monolayer MoTe2/Ti2CCl2 interface by ML-r2SCAN+rVV10 with HSE06 band edges (remark: this method failed a lab check) -> electron Schottky barrier 1.0 eV
a-HfO2 covered by largely disordered Cd3Al, with 7 O/nm² at the interface by ML-r2SCAN meta-GGA (remark: a learned potential made the glass; this method failed a lab check) -> effective metal work function 4.4 eV
La16Pd8Se3Sn6 (space group Fmm2, No. 42) by ML-HSE06 hybrid DFT -> predicted E_gap 0.0 eV
Ag3Te3Ti (space group P2_1/c, No. 14) by ML-r2SCANh -> electronic contribution to the dielectric constant 11
C2/c K2PaF7(20-1) on I41/amd ScVO4(110) by ML-r2SCAN+rVV10 with HSE06 band edges -> barrier height for holes going from K2PaF7 to ScVO4 -2.1 eV
BaCu2Se2(101) on Na2O(111) by ML-r2SCAN+rVV10 (remark: this method failed a lab check) -> work of separation 0.8 J m⁻²
AuW on amorphous Al2O3 by ML-r2SCAN meta-GGA (remark: a learned potential made the glass) -> unrelaxed W_sep 0.8 J m⁻²
Ni3Si4 (space group Pnma) by ML-DFT (PBEsol) -> electrical resistivity at 300 K 13 micro-ohm cm
cesium monoantimonide (CsSb) (space group P2_1/c, No. 14) by ML-r2SCAN and r2SCAN+rVV10 -> low-frequency dielectric constant 10
amorphous 69.2TiO2-25.8Nb2O5-5HfO2 (mol%) by ML-r2SCAN+rVV10 (remark: a learned potential made the glass) -> formation energy -3.1 eV per atom
interface between Au3Cu and AlN(0001) by ML-r2SCAN with HSE06 band edges (remark: this method failed a lab check) -> electron Schottky barrier 2.4 eV
interface between Hf5Si3 and Si(111), with segregated Ge by ML-r2SCAN meta-GGA -> interfacial energy 1.0 J m⁻²
InGeSe3 (space group P-31m) by ML-r2SCAN+rVV10 -> m_h* 0.9 mₑ
a-Nb0.9Sn0.1O2.45–SiGe interface by ML-r2SCAN with hybrid band edges (remark: a learned potential made the glass; this method failed a lab check) -> conduction band discontinuity (Nb0.9Sn0.1O2.45 relative to SiGe) 0.5 eV
tetragonal MoO2(001) on NaInSe2(10-14) by ML-r2SCAN+rVV10 with HSE06 band edges (remark: this method failed a lab check) -> electron Schottky barrier 0.2 eV
monolayer PtS2 on Co(10-10) by ML-r2SCAN+rVV10 -> unrelaxed work of adhesion 2.1 J m⁻²